Estimates, from a fitted model

For each compound: ML-estimated band gap E_g [electron volts]; ML-estimated high-frequency dielectric constant
Nb2S5: 0.9 11
K0.8Ca0.2TlS2O8: 3.4 2.8
Bi2Te0.16Se2.84: 0.40 23
Sr0.15Ni0.85O: 3.4 4.7
Ag3BiSm2Te6: 0.55 13
MnO3V0.8P0.2: 1.7 4.9
Ba3Ca6Cl6MoO32: 4.1 2.7
Ba0.13Pb0.87Se: 0.52 19
Cl3H7S4Zr: 3.3 3.5
Zr0.9Cu0.1O2 [P4_2/nmc, No. 137]: 3.3 4.7
PbSe0.96S0.04: 0.23 22
TaAg0.3Na0.7Se2O7: 3.7 3.8
SrSm2Ag6P2Se10: 1.5 7.7
HoScS3: 2.1 6.9
Li0.3Zn0.5Ge1.7Ga0.5N3: 3.3 4.8
BaGdNaSe3: 2.9 5.5